Predictions of a model fitted to DFT for known or invented materials (not first-principles results)

At the ML-r²SCAN+rVV10 level, the Nb(110)/ML MoSi2N4 junction shows a unrelaxed work of separation of 0.49 J/m².